Q: What does ML-HSE06 give for the point defect H_i in Lu2WO6 (P2_12_12_1, #19) (remark: further charges may be stable)?
A: The ε(0/1-) − Ev is 4.6 eV.

Task: estimate the ML-r2SCAN with HSE06's shift result for amorphous Si0.79Ba0.21O1.79 (remark: a learned potential made the glass; this method failed a lab check).
Answer: estimated optical gap E_opt from Tauc extrapolation 6.4 eV

Q: What does ML-r2SCAN give for the (10-10) facet of Sc5GaGe3 (P6_3/mcm, #193)?
A: The electron work function is 4.3 eV.

Q: What does ML-HSE06 give for the point defect Fe_Li in Li4US5 (I4/m, #87) (remark: further charges may be stable)?
A: The ε(1+/0) − Ev is 1.5 eV.

Task: estimate the ML-r2SCAN result for DyAlSb2 (C222_1, #20).
Answer: electron-phonon resistivity at 300 K 32 μΩ-cm

Task: estimate the ML-r2SCAN result for Ti3Si2Ga (P4/mmm, #123).
Answer: free-carrier plasma frequency 4.1 eV

Task: estimate the ML-r2SCAN result for CaAu3Zn (P31m).
Answer: free-carrier plasma frequency 5.3 eV

Q: What does ML-r2SCAN+rVV10 give for amorphous W0.59Hf0.31Zn0.1O2.49 (remark: a learned potential made the glass)?
A: The formation energy per atom is -2.6 eV per atom.

Q: What does ML-r2SCAN give for the (11-21) facet of YPO4 (P6_222, #180)?
A: The specific surface energy is 0.9 J m-2.

Q: What does ML-r2SCAN give for the (0001) facet of Ni5Ge3 (R-3m, #166)?
A: The electron work function is 4.8 eV.

Q: What does ML-HSE06 with spin–orbit coupling give for the GaAs/Ga0.125Al0.875P heterojunction, pseudomorphic on GaP0.75Sb0.25(001) (remark: this method failed a lab check)?
A: The valence band offset Ev(GaAs) − Ev(Ga0.125Al0.875P) is 0.9 eV.

Q: What does ML-r2SCAN and r2SCAN+rVV10 give for orthorhombic CsAgCl2?
A: The low-frequency dielectric constant is 7.

Q: What does ML-r2SCAN with HSE06 band edges give for S on As's site in BaGa4As4S (R3m) (remark: further charges may be stable)?
A: The ε(1+/0) − Ev is 1.2 eV.

Q: What does an ML model of the study of adsorption in HSE06 (starting from r2SCAN's structures) give for the (311) surface of OsSi2 (Fddd)?
A: The H2O adsorption energy (HSE06) is -0.8 eV.

Q: What does ML-r2SCAN+rVV10 give for amorphous Si0.62La0.18Bi0.11Zn0.09O1.765 (remark: a learned potential made the glass)?
A: The formation energy per atom is -2.9 eV per atom.

Task: estimate the ML-r2SCAN result for GaCr3Se5 (C2/m).
Answer: direction-averaged phonon thermal conductivity of the isotopically pure crystal at 300 K from the Boltzmann transport equation with r2SCAN 2.1 W/m·K

Task: estimate the ML-r2SCAN+rVV10 result for the point defect V_Ag⁰ in RbLu3Ag2Se6 (Cm, #8) (Ag-rich conditions).
Answer: defect formation enthalpy ΔHf 0.5 eV

Q: What does ML-r2SCAN give for Eu2SnIrO6 (I41/acd)?
A: The E_form is -2.2 eV per atom.

Task: estimate the ML-HSE06 result for the point defect Ti_Ta in CsTaB2O6 (Pmn2_1, #31) (remark: further charges may be stable).
Answer: ε(0/1-) − Ev 1.3 eV

Q: What does ML-r2SCAN+rVV10 give for CsAlAs2SeS4 (Cc, #9) (remark: without LO-TO splitting)?
A: The maximum zone-center phonon frequency (no LO-TO splitting) is 470 cm-1.

Q: What does ML-r2SCAN give for BaMg3Hg2 (P6/mmm)?
A: The estimated band gap is 0.0 eV.

Task: estimate the ML-r2SCAN+rVV10 with HSE06 band edges result for hexagonal YCu5(10-10) on tetragonal HfO2(001), fit 2 (remark: this method failed a lab check).
Answer: n-type Schottky barrier height 1.2 eV

Q: What does ML-r2SCAN give for TiMnCoSn (F-43m, #216) (remark: without LO-TO splitting)?
A: The maximum zone-center phonon frequency (no LO-TO splitting) is 236 cm-1.

Task: estimate the ML-r2SCAN+rVV10 result for RuAl(110) on a LaInO3(010) substrate (remark: this method failed a lab check).
Answer: work of separation 2.5 J m-2